# A fitted model's guesses for possibly hypothetical materials

We ran ML-r2SCAN+rVV10 on C$_2$H$_8$Br$_3$MgNO in No. 2 and found that its shear modulus is 6.3 GPa.
We ran ML-r2SCAN+rVV10 with HSE06 band edges on α-SeO$_2$(100)/chalcopyrite CuAlTe$_2$(110) and found that its valence offset (film less substrate) is -3.44 eV.
We ran ML-DFT-r2SCAN on a neutral Si vacancy in BaHg$_2$Si$_2$O$_7$·H$_2$O in No. 41 (silicon chemical potential at its upper limit) and found that its formation energy is 11.88 eV.
We ran ML-r2SCAN+rVV10 on ZnSnSbP in No. 24 (T/K = 300) and found that its isotopically pure lattice thermal conductivity is 13.9 W/(m K).
When a neutral N vacancy in InTi$_7$N$_8$ in No. 225 (nitrogen chemical potential at its upper limit) is calculated with ML-DFT-r2SCAN, the formation energy is 1.91 eV.
When Ba$_4$Sr$_5$Au$_2$ in No. 10 is calculated with ML-r2SCAN, quasi-harmonic to first order, the mean linear thermal expansion at 300 K by r2SCAN is 18.7 10⁻⁶/K.
We ran ML-r2SCAN with HSE06 band edges on a Ca self-interstitial in CaMoO$_4$ in No. 88 (remark: further charges may be stable) and found that its transition level above valence band (+1/0) is 4.12 eV.
When Sr$_2$HoO$_3$ in No. 164 is calculated with ML-DFT-HSE06 (remark: 4f levels left out), the predicted band gap is 0.00 eV.